# ML estimates for possibly hypothetical materials (not first-principles results)

With ML-r2SCAN+U, we obtain for Tl2IrO4 [P-3m1] a shear modulus of 16.8 GPa.

With ML-r²SCAN, we obtain for a (1-10)-oriented surface of Na<sub>7</sub>Nb<sub>2</sub>O<sub>9</sub> [P-1] a surface energy of 0.55 J/m².

Calculations on a (10-12)-oriented surface of CaAgAs [P6<sub>3</sub>/mmc] with ML-RPBE yield an adsorption energy of O by RPBE of 0.07 eV.

With ML-r²SCAN, we obtain for Y<sub>3</sub>Sc<sub>2</sub>Al<sub>2</sub>BO<sub>12</sub> [I4/mcm] a static dielectric constant of 16.8.

With ML-r2SCAN+rVV10, we obtain for ScPd7Bi2 [I4/mmm] a predicted band gap of 0.00 eV.

Calculations on CsNa<sub>2</sub>Cl<sub>3</sub> [Pbcn] with ML-r2SCAN+rVV10 (remark: without LO-TO splitting) yield a highest zone-center phonon frequency of 244 cm⁻¹.

With ML-r²SCAN, we obtain for Pt<sub>3</sub>Ag<sub>7</sub> [C2/m] a shear modulus of 42.7 GPa.

Calculations on a (010)-oriented surface of Mn<sub>5</sub>V<sub>5</sub>P<sub>2</sub>H<sub>4</sub>O<sub>20</sub> [P2<sub>1</sub>] with ML-r²SCAN yield a surface energy of 0.91 J/m².

Calculations on amorphous tungsten-titanium-cobalt (64 at.% W, 28 at.% Ti and 8 at.% Co) with ML-r²SCAN (remark: a learned potential made the glass) yield a density of 14.29 g/cm³.

Calculations on amorphous Si52Ge24Zr18Mg6 oxide with ML-r2SCAN with HSE06's shift (remark: a learned potential made the glass; this method failed a lab check) yield a predicted Tauc gap of 5.83 eV.

With ML-r²SCAN, we obtain for the Mo–Ti antisite pair in Ti<sub>2</sub>MoNi [P4/mmm] (charge: 0) an energy to exchange two nearby atoms of 0.35 eV.

Calculations on cerium(001) on a dimolybdenum boride (101) (CuAl2 structure) substrate with ML-r2SCAN+rVV10 (remark: this method failed a lab check) yield a work of separation of 3.75 J/m².

Calculations on the (100) surface of OAu [Pm-3m] with ML-r²SCAN yield a work function of 5.89 eV.

With ML-HSE06 + SOC, we obtain for In0.0625Ga0.9375N/Al0.25Ga0.75N on AlN(10−10) (remark: this method failed a lab check) a hole barrier from the first layer into the second of 0.33 eV.

Calculations on H<sub>i</sub> in InTaO<sub>4</sub> [P3<sub>1</sub>21] (growth conditions giving the lowest defect formation energy) with ML-r2SCAN with HSE06 band edges (remark: further charges may be stable) yield a formation energy with Fermi level in mid gap of 0.16 eV.

With ML-r²SCAN, we obtain for the Mo<sub>3</sub>Ge/silicon(111) metal-semiconductor junction, with interfacial Zn an interface energy of 0.97 J/m².

With ML-r²SCAN, we obtain for BaCaBe<sub>2</sub> [F-43m] a bulk modulus of 21.5 GPa.

With ML-r²SCAN, we obtain for VRuIr<sub>6</sub> [Immm] a plasma frequency of 5.95 eV.

Calculations on I<sub>Te</sub> in YCuTe<sub>2</sub> [P3m1] with ML-HSE06 (remark: further charges may be stable) yield a transition level above valence band (+1/0) of 1.11 eV.

With ML-r2SCAN+rVV10, we obtain for VCu<sub>2</sub>Se<sub>3</sub> in bilayer form (remark: this method failed a lab check) a work of separation of 0.342 J/m².

With ML-r²SCAN, we obtain for neutral V<sub>Ir</sub> in Sc<sub>3</sub>IrGa<sub>3</sub> [C2/m] (Ir-rich chemical potentials) a formation energy of 2.71 eV.

With ML-r2SCAN+rVV10, we obtain for Fm-3m Xe(111) on Pnnm InS(100) (remark: this method failed a lab check) a work of separation of 0.12 J/m².

With ML-r²SCAN, we obtain for AuAl<sub>3</sub>Ge<sub>3</sub> [P4/mmm] a formation energy of 0.03 eV per atom.

With ML-r²SCAN, we obtain for the MoNi<sub>4</sub>/zinc telluride (110) metal-semiconductor junction an interface energy of 1.25 J/m².

Calculations on La<sub>2</sub>GaSb<sub>4</sub> [P-4m2] with ML-PBEsol yield a bulk modulus of 60 GPa.

With ML-r²SCAN, we obtain for the ZrMo<sub>2</sub>/zinc oxide (10-10) metal-semiconductor junction an interface energy of -1.73 J/m².

With ML-PBEsol, we obtain for U<sub>2</sub>Ti<sub>10</sub>Be<sub>3</sub>C<sub>17</sub> [P-62m] a resistivity at 300 K of 52 μΩ cm.

Calculations on a (012)-oriented surface of Ni<sub>2</sub>Si [Pm] with ML-r²SCAN yield a surface energy of 1.95 J/m².

With ML-r²SCAN, we obtain for Ba<sub>2</sub>YCl<sub>7</sub> [P2<sub>1</sub>/c] a mean electron effective mass of 6.8 electron masses.

Calculations on the (210) surface of FeNiIr6 [P4/mmm] with ML-r²SCAN yield a surface energy of 2.67 J/m².

Calculations on Y<sub>4</sub>Zr<sub>6</sub>Ti<sub>2</sub>BiAs<sub>3</sub> [F222] with ML-r²SCAN yield a plasma frequency of 1.97 eV.

Calculations on the (010) surface of BaCuScTe3 [Cmcm] with ML-r²SCAN yield a surface energy of 0.46 J/m².